Estimated by a model fitted to DFT

diamond cubic Si, nickel–hafnium defect pair (Ni(i)–Hf(Si)) / surrogate HSE06 / binding energy (positive if they attract) (Hf_Si(0) + Ni_i(0) + h⁺ → Hf_Si–Ni_i(+1)) 0.34 eV
ceria (CeO2) (Fm-3m), P on O's site next to Si on Ce's site / ML-predicted HSE06 / binding energy (positive if they attract) (P_O(+5) + Si_Ce(0) → P_O–Si_Ce(+5)) 2.44 eV
ZB GaAs, oxygen–lanthanum defect pair (O(As)–La(Ga)) / ML-HSE06 / binding energy (positive if they attract) (between neutral defects) 1.15 eV
alpha-quartz SiO2 (P3221), Lu on Si's site next to interstitial Fe / ML-predicted HSE06 / binding energy (positive if they attract) (Lu_Si(0) + Fe_i(+2) → Lu_Si–Fe_i(+2)) 1.26 eV
2H-WSe2, iodine–fluorine defect pair (I(Se)–F(Se)) / surrogate HSE06 / binding energy (positive if they attract) (Fermi level at mid-gap) 0.13 eV
zinc-blende GaP (F-43m), tin–silver defect pair (Sn(Ga)–Ag(Ga)) / ML-predicted HSE06 / binding energy (positive if they attract) (Ag_Ga(-2) + Sn_Ga(+1) → Ag_Ga–Sn_Ga(-1)) 0.65 eV
zinc-blende ZnS (F-43m), zinc–hafnium defect pair (Zn(i)–Hf(Zn)) / ML-predicted HSE06 / binding energy (positive if they attract) (Hf_Zn(0) + Zn_i(0) → Hf_Zn–Zn_i(0)) 0.92 eV
β-Ga2O3, copper–sodium defect pair (Cu(i)–Na(Ga)) / ML-estimated HSE06 / binding energy (positive if they attract) (between neutral defects) 5.76 eV
theta-Al2O3, complex formed by vanadium in an interstitial position and fluorine in an interstitial position / ML-estimated HSE06 / binding energy (positive if they attract) (F_i(0) + vanadium_i(+2) → F_i–vanadium_i(+2)) 0.49 eV
baddeleyite (ZrO2), hafnium–barium defect pair (Hf(Zr)–Ba(Zr)) / ML-estimated HSE06 / binding energy (positive if they attract) (Fermi level at mid-gap) 0.03 eV
CaF2 (Fm-3m), interstitial C next to interstitial C / ML-estimated HSE06 / binding energy (positive if they attract) (between neutral defects) 2.34 eV
4H-SiC, indium–aluminum defect pair (In(Si)–Al(Si)) / ML-estimated HSE06 / binding energy (positive if they attract) (Fermi level at mid-gap) -0.49 eV
zinc-blende InP (F-43m), Se on P's site next to interstitial Li / ML-predicted HSE06 / binding energy (positive if they attract) (Se_P(+1) + Li_i(+1) → Se_P–Li_i(+2)) -0.4 eV
wurtzite BeO (P63mc), scandium–carbon defect pair (Sc(Be)–C(O)) / ML-estimated HSE06 / binding energy (positive if they attract) (C_O(0) + Sc_Be(+1) → C_O–Sc_Be(+1)) 0.83 eV
zinc-blende SiGe (F-43m), Nb on Si's site next to interstitial Co, an ordered alloy / ML-estimated HSE06 / binding energy (positive if they attract) (between neutral defects) 0.8 eV
C (Fd-3m), Ga on C's site next to S on C's site / ML-predicted HSE06 / binding energy (positive if they attract) (Ga_C(-1) + S_C(+1) → Ga_C–S_C(0)) 1.26 eV
HfO2 (Pca21), Si on Hf's site next to interstitial Fe / ML-HSE06 / binding energy (positive if they attract) (Si_Hf(+1) + Fe_i(+3) → Si_Hf–Fe_i(+4)) 1.39 eV
sinoite (Si2N2O), carbon–germanium defect pair (C(i)–Ge(Si)) / surrogate HSE06 / binding energy (positive if they attract) (Ge_Si(0) + C_i(+1) → Ge_Si–C_i(+1)) 0.21 eV
hexagonal La2O3 (P-3m1), C on La's site next to Sr on La's site / ML-estimated HSE06 / binding energy (positive if they attract) (C_La(+3) + Sr_La(0) → C_La–Sr_La(+3)) 0.91 eV
wurtzite GaN (P63mc), interstitial F next to interstitial Ga / estimated HSE06 / binding energy (positive if they attract) (Fermi level at the conduction band's bottom) 1.11 eV
wurtzite ZnO (P63mc), Ag on Zn's site next to interstitial Cu / ML-predicted HSE06 / binding energy (positive if they attract) (Ag_Zn(-1) + Cu_i(+1) → Ag_Zn–Cu_i(0)) 0.96 eV
w-AlN, vacancy–selenium defect pair (V(Al)–Se(N)) / ML-HSE06 / binding energy (positive if they attract) (Fermi level at the conduction band's bottom) 3.18 eV
ordered Hf0.5Zr0.5O2 (Pc), silicon–lanthanum defect pair (Si(O)–La(Hf)), an ordered alloy / estimated HSE06 / binding energy (positive if they attract) (between neutral defects) 2.94 eV
diamond-cubic Ge (Fd-3m), zinc–boron defect pair (Zn(Ge)–B(Ge)) / estimated HSE06 / binding energy (positive if they attract) (B_Ge(-1) + Zn_Ge(-2) → B_Ge–Zn_Ge(-3)) -0.6 eV
alpha-quartz GeO2 (P3121), hydrogen–tin defect pair (H(i)–Sn(Ge)) / ML-predicted HSE06 / binding energy (positive if they attract) (Fermi level at the conduction band's bottom) 0.94 eV
cubic Y2O3 (Ia-3), zirconium–arsenic defect pair (Zr(Y)–As(O)) / estimated HSE06 / binding energy (positive if they attract) (Fermi level at mid-gap) 0.92 eV
zinc-blende AlAs (F-43m), scandium–carbon defect pair (Sc(Al)–C(As)) / ML-predicted HSE06 / binding energy (positive if they attract) (C_As(-1) + Sc_Al(0) → C_As–Sc_Al(-1)) 0.18 eV
rock-salt MgO, yttrium–cadmium defect pair (Y(Mg)–Cd(Mg)) / ML-predicted HSE06 / binding energy (positive if they attract) (Cd_Mg(-1) + Y_Mg(0) → Cd_Mg–Y_Mg(-1)) 0.64 eV
tetragonal SrTiO3 (I4/mcm), tin–magnesium defect pair (Sn(Sr)–Mg(Ti)) / ML-HSE06 / binding energy (positive if they attract) (between neutral defects) 4.13 eV
ZrSiO4 (I41/amd), yttrium–gallium defect pair (Y(Zr)–Ga(Zr)) / ML-estimated HSE06 / binding energy (positive if they attract) (Ga_Zr(0) + Y_Zr(0) → Ga_Zr–Y_Zr(0)) 0.72 eV
anatase TiO2 (I41/amd), Cu on Ti's site next to a vacancy of O / surrogate HSE06 / binding energy (positive if they attract) (between neutral defects) 5.54 eV
hexagonal BN, vacancy–silver defect pair (V(B)–Ag(B)) / ML-estimated HSE06 / binding energy (positive if they attract) (Ag_B(-1) + v_B(-1) → Ag_B–v_B(-2)) 2.63 eV